All results below come from a machine-learned surrogate that estimates what the named method would give; none is a calculation or measurement. Some random noise has been added.

The binding energy for neutral defects (> 0 is attractive) that ML-HSE06 hybrid DFT assigns to a Sn substitutional paired with an O interstitial in α-Ge is 0.2 eV.
The table lists the ML-HSE06 hybrid DFT total binding energy (energy released on assembling the neutral cluster from isolated neutral defects) for the vacancy-centred BIn3V cluster in diamond-cubic Ge (Fd-3m) as about 3.0 eV.
The value we adopt for the ML-HSE06 hybrid DFT total neutral-cluster binding energy of the dopant-decorated vacancy C2Se2V in diamond-cubic Ge (Fd-3m) is 5.12 eV.
[ML-HSE06 hybrid DFT] The E_bind (neutral pair from neutral constituents, > 0 is attractive) for the (Ga_Ge + Ta_i) complex in zinc-blende Si0.5Ge0.5 (compositionally ordered alloy) is 1.9 eV.
The ML-HSE06 hybrid DFT number for the trap binding energy (last interstitial only, all species neutral, positive if trapped) of a single Na interstitial bound to the dopant-decorated vacancy B3V in Si (elemental silicon) is 3.8 eV.
The predicted interstitial-to-cluster binding energy for the defect in diamond-cubic Ge (Fd-3m) made by adding a single Au interstitial to the vacancy-centred Te2V cluster (remark: all defects neutral), using ML-HSE06 hybrid DFT, is about 3.4 eV.
The ML-HSE06 hybrid DFT functional places the interstitial binding energy (relative to the existing neutral cluster and a distant neutral interstitial, positive if bound) for the complex formed when the Cr_i defect joins a cluster of two Ga substituted next to a vacancy in diamond-cubic Ge (Fd-3m) at 2.3 eV.
ML-HSE06 hybrid DFT | a vacancy–bromine defect pair (VGe–BrSi) in zinc-blende SiGe (chemically ordered alloy) | complex binding energy (positive if bound) for neutral pair from neutral constituents | 2.6 eV
ML-HSE06 hybrid DFT puts the interstitial binding energy (relative to the existing neutral cluster and a distant neutral interstitial, positive if bound) for a vacant site bordered by four Ga in substitutional positions in diamond-cubic Ge (Fd-3m) with Mn at an interstitial site attached at 2.6 eV.
The ML-HSE06 hybrid DFT data give the binding energy for neutral defects (isolated defects minus complex) for the zirconium–gold complex (Zr_i–Au_i) in zinc blende GeSi (chemically ordered alloy) as 1.63 eV.
In this work, the complex binding energy (neutral defects, energy released on pairing) for interstitial N next to interstitial Ru in diamond cubic Si (Fd-3m) at the ML-HSE06 hybrid DFT level is 1.9 eV.
